# Values estimated by a neural network for materials that may not exist (not first-principles results)

bilayer Ca2CuO2I2 by ML-r2SCAN+rVV10 (remark: this method failed a lab check) → work of separation W_sep 0.25 J/m^2
KCuNiF6 (potassium copper nickel fluoride) (P2/m) by ML-r2SCAN+U → ΔH_f -2.2 eV per atom
LiMg2BiTe (lithium magnesium bismuth telluride) (I2_12_12_1) by ML-r2SCAN+rVV10 → bulk modulus K 33 GPa
intermetallic ScMgSn (P2_1/c) by ML-DFT-r2SCAN → ħω_p 2.3 eV
Pt2Si (112)/cubic LaAlO3 (100) contact, lattice match 2 by ML-r2SCAN+rVV10 with HSE06 band edges (remark: this method failed a lab check) → n-SBH 1.9 eV
Po2GeN3 (P4/n) by ML-r2SCAN+rVV10 → elastic shear modulus 25 GPa
Pb2NiSeS6 (C2/m), (112) surface plane by ML-DFT-r2SCAN → ionisation energy 5.1 eV
Ca2P2O7 (calcium pyrophosphate) (P312) by ML-DFT-r2SCAN → static dielectric constant ε_0 9
intermetallic ZnGa2Co12Ni21 (P-3m1), (01-12) surface plane by an ML model of the study of adsorption in HSE06 (starting from r2SCAN's structures) → E_ads of CO (HSE06) -1.8 eV
R-3 CaSnF6(01-12) on Pnnm RuP2(101) by ML-r2SCAN+rVV10 with HSE06 band edges → valence band offset E_v(CaSnF6) − E_v(RuP2) -5.9 eV
HfSe3 (10-1)/GeAsSe (001) by ML-r2SCAN+rVV10 with HSE06 band edges → valence band offset E_v(HfSe3) − E_v(GeAsSe) 1.0 eV
Ta8Co20B3AsPt3C (P-1) by ML-r2SCAN, quasi-harmonic to first order → α_V/3 at 300 K (r2SCAN) 8 ppm/°C